Estimated by a model fitted to DFT

Calculations on Fm-3m Rh(111) on Cmc21 Y3GaO6(110) with ML-predicted r2SCAN+rVV10 (remark: this method failed a lab check: work of separation) yield an ideal work of separation (W_sep) of 1.33 J m⁻².
Calculations on B1 MgO(100) on top of orthorhombic Ba2ZnAs2(010) with ML-predicted r2SCAN+rVV10 yield an ideal work of separation (W_sep) of 0.45 J m⁻².
With ML-predicted r2SCAN+rVV10, we obtain for monoclinic TiO(201) on top of tetragonal Ti4O5(101) an ideal work of separation (W_sep) of 2.54 J m⁻².
Calculations on tetragonal Ti2N(110) on top of tetragonal AgYTe2(100) with ML-predicted r2SCAN+rVV10 (remark: this method failed a lab check: work of separation) yield an ideal work of separation (W_sep) of 2.03 J m⁻².
With ML-predicted r2SCAN+rVV10, we obtain for monoclinic Ga4GeO8(001) on top of orthorhombic Sr3As4(110) an ideal work of separation (W_sep) of 1.19 J m⁻².
With ML-predicted r2SCAN+rVV10, we obtain for I4/m Zr5Te4(110) on R-3m Ba3V2O8(01-12) (remark: this method failed a lab check: work of separation) an ideal work of separation (W_sep) of 0.96 J m⁻².
Calculations on tetragonal NbAs(101) on top of cubic YPd3(110) with ML-predicted r2SCAN+rVV10 yield an ideal work of separation (W_sep) of 2.84 J m⁻².
Calculations on rhombohedral PdCoO2(0001) on top of hexagonal Sc2O2S(0001) with ML-predicted r2SCAN+rVV10 (remark: this method failed a lab check: work of separation) yield an ideal work of separation (W_sep) of 1.95 J m⁻².
Calculations on orthorhombic Pd3Te2(110) on top of hexagonal Pt2B(0001) with ML-predicted r2SCAN+rVV10 yield an ideal work of separation (W_sep) of 2.55 J m⁻².
With ML-predicted r2SCAN+rVV10, we obtain for Pm-3m CoAl(100) on P-421m BaTe3(001) (remark: this method failed a lab check: work of separation) an ideal work of separation (W_sep) of 2.76 J m⁻².
Calculations on hexagonal Ti(10-11) on top of B2 NdZn(100) with ML-predicted r2SCAN+rVV10 yield an ideal work of separation (W_sep) of 3.18 J m⁻².
Calculations on I41md NbP(001) on P4/nmm BiOCl(001) with ML-predicted r2SCAN+rVV10 (remark: this method failed a lab check: work of separation) yield an ideal work of separation (W_sep) of 1.03 J m⁻².